Estimates, from a fitted model

For each compound: ML-estimated Debye temperature [kelvin]; ML-estimated energy of formation [eV/atom]; ML-estimated bulk modulus B [GPa]; ML-estimated thermal conductivity [W/(cm K)]; ML-estimated T_m [K]
Zr2Al0.22Bi0.78C: 348, -0.87, 130, 0.144, 2243
BiNa2Sn: 166, -0.34, 25, 0.083, 718
Hf2.82Pt2Pd0.18: 229, -0.97, 190, 0.079, 2215
Na0.2Ca0.8Cu3Ru4O12: 518, -1.26, 230, 0.059, 1508
Pr0.833Tb0.147Sb0.81Te1.21: 216, -1.32, 60, 0.066, 1700
BaO4Sb2 (Fd-3m): 213, -2.05, 28, 0.0180, 1160
AgKTe4: 138, -0.34, 21, 0.0057, 749
Ni0.85V1.97Mo0.03Se4: 272, -0.76, 80, 0.0244, 1316
GaNdNi: 244, -0.58, 80, 0.083, 1269
AuBa2Ga7 (P4mm): 262, -0.48, 58, 0.217, 1094
Cl7In3: 153, -1.22, 16, 0.0094, 503
GeRu2Sc: 441, -0.70, 210, 0.325, 2084
Os8Sc3Ta: 314, -0.29, 270, 0.126, 2641
In2Pd2Tb: 199, -0.78, 100, 0.222, 1428
In4Nb: 212, -0.09, 72, 0.149, 1053
HfAu1.3Al0.7 (P-62m): 239, -0.61, 160, 0.113, 1763